Estimates for ideal, clean interfaces

## D022 NbGa₃(112) deposited on hexagonal Ti₂GaC(0001)
ML-estimated r²SCAN+rVV10 results
ideal work of separation: 4.01 J m-2

## Ta(110) on a niobium monoxide-structured NbO(110) substrate
ML-estimated r²SCAN+rVV10 results
remark: this method has passed no lab check, and failed one on pairs that react
ideal work of separation: 3.89 J m-2

## Pu2C3-type Y₂C₃(110) deposited on hexagonal Ru(0001)
ML-estimated r²SCAN+rVV10 results
ideal work of separation: 2.81 J m-2

## R3m GeTe(11-20) on Fm-3m SrSe(100)
ML-estimated r²SCAN+rVV10 results
ideal work of separation: 0.43 J m-2